Estimated by a model fitted to DFT

According to estimated r2SCAN+rVV10, a L12 NbIr3(100)/cubic ZnS(110) junction (remark: this method failed a lab check: work of separation) has a work of interfacial separation of 2.34 J/m2.

At the estimated r2SCAN+rVV10 level, a cubic HfN(100)/cubic MgPd(100) junction shows a work of interfacial separation of 3.33 J/m2.

At the estimated r2SCAN+rVV10 level, a trigonal Ta2C(01-11)/cubic HfN(100) junction shows a work of interfacial separation of 2.97 J/m2.

According to estimated r2SCAN+rVV10, R-3 YI3(0001) on C2/m In2Ge2O7(010) has a work of interfacial separation of 0.33 J/m2.

According to estimated r2SCAN+rVV10, Sn(100) on Sr-ended SrHfO3(010) (orthorhombic perovskite structure) (remark: this method failed a lab check: a work of adhesion's change between two substrates) has a work of separation (WoS) of 0.71 J/m2.

At the estimated r2SCAN+rVV10 level, Ta(110) on top of ZrO2(110) (polar orthorhombic hafnia structure) (remark: this method failed a lab check: a work of adhesion's change between two substrates) shows a work of separation (WoS) of 2.38 J/m2.

According to estimated r2SCAN+rVV10, Ag(001) on top of SrMoO4(001) (scheelite structure) (remark: this method failed a lab check: a work of adhesion's change between two substrates) has a work of separation (WoS) of 0.55 J/m2.

At the estimated r2SCAN+rVV10 level, a bcc Nb(111)/rock-salt PaAs(100) junction shows a work of interfacial separation of 2.91 J/m2.

According to estimated r2SCAN+rVV10, a hexagonal Co(10-10)/rhombohedral LaSb5O12(10-14) junction (remark: this method failed a lab check: work of separation) has a work of interfacial separation of 1.84 J/m2.

According to estimated r2SCAN+rVV10, Ir(111) on Ti-ended Ti5Si3(0001) (Mn5Si3 structure) (remark: this method has passed no lab check, and failed one on pairs that react) has a work of separation (WoS) of 4.99 J/m2.

At the estimated r2SCAN+rVV10 level, a cubic ScSb(100)/hexagonal PtSn(10-10) junction shows a work of interfacial separation of 1.03 J/m2.

According to estimated r2SCAN+rVV10, a cubic CoSi2(111)/cubic SrTl(110) junction has a work of interfacial separation of 2 J/m2.

At the estimated r2SCAN+rVV10 level, Pm-3m LaCd(110) on P63/mmc Hf(10-10) shows a work of interfacial separation of 2.51 J/m2.

At the estimated r2SCAN+rVV10 level, a tetragonal Ba3In2O6(001)/cubic C(111) junction shows a work of interfacial separation of 1.18 J/m2.

According to estimated r2SCAN+rVV10, an α-Ta(100)/tetragonal PdHg(101) junction has a work of interfacial separation of 3.34 J/m2.

At the estimated r2SCAN+rVV10 level, an orthorhombic CaAg(001)/cubic Ti2C(100) junction shows a work of interfacial separation of 1.81 J/m2.

According to estimated r2SCAN+rVV10, a TiSi2(010) (Cmcm)/orthorhombic PdGe(101) junction has a work of interfacial separation of 2.76 J/m2.

According to estimated r2SCAN+rVV10, a tetragonal LaCuOS(102)/cubic GaAs(100) junction has a work of interfacial separation of 0.98 J/m2.

At the estimated r2SCAN+rVV10 level, Pt3Sn(111) on top of BeO(10−10) (wurtzite structure) (remark: this method failed a lab check: a work of adhesion's change between two substrates) shows a work of separation (WoS) of 0.56 J/m2.

At the estimated r2SCAN+rVV10 level, I4/mmm Gd2BiO2(101) on P63/mmc Sm(0001) shows a work of interfacial separation of 2 J/m2.

According to estimated r2SCAN+rVV10, a trigonal MgBr2(0001)/rock-salt KH(100) junction has a work of interfacial separation of 0.14 J/m2.

At the estimated r2SCAN+rVV10 level, a tetragonal WO3(001)/tetragonal Si3Ge(110) [diamond structure (100)] junction shows a work of interfacial separation of 1.87 J/m2.

According to estimated r2SCAN+rVV10, an orthorhombic InS(010)/orthorhombic Cs2S3(110) junction has a work of interfacial separation of 0.32 J/m2.

At the estimated r2SCAN+rVV10 level, a rhombohedral LiPb(01-12)/cubic TlBr(110) junction (remark: this method failed a lab check: work of separation) shows a work of interfacial separation of 0.48 J/m2.

According to estimated r2SCAN+rVV10, a cubic Laves phase YPt2(100)/trigonal Sc2C(10-10) junction has a work of interfacial separation of 3.39 J/m2.

According to estimated r2SCAN+rVV10, Re(0001) on top of Sn-terminated Ti2SnC(0001) (211 MAX structure) (remark: this method has passed no lab check, and failed one on pairs that react) has a work of separation (WoS) of 3.36 J/m2.

At the estimated r2SCAN+rVV10 level, an orthorhombic PdGe(101)/orthorhombic BaH2(011) junction (remark: this method failed a lab check: work of separation) shows a work of interfacial separation of 1.32 J/m2.

At the estimated r2SCAN+rVV10 level, Fm-3m Au(111) on Pnma GdAlO3(001) (remark: this method failed a lab check: work of separation) shows a work of interfacial separation of 0.96 J/m2.

According to estimated r2SCAN+rVV10, a rhombohedral Bi(01-12)/orthorhombic CsCuO(110) junction (remark: this method failed a lab check: work of separation) has a work of interfacial separation of 0.28 J/m2.

At the estimated r2SCAN+rVV10 level, an orthorhombic NiSi(001)/hexagonal Pd2Ge(10-10) junction shows a work of interfacial separation of 2.98 J/m2.

At the estimated r2SCAN+rVV10 level, La(111) on top of B-terminated ReB2(0001) (rhenium diboride structure) (remark: this method has passed no lab check, and failed one on pairs that react) shows a work of separation (WoS) of 3.51 J/m2.

According to estimated r2SCAN+rVV10, a TaN(10-10) (P-6m2)/orthorhombic V2C(110) junction has a work of interfacial separation of 3.64 J/m2.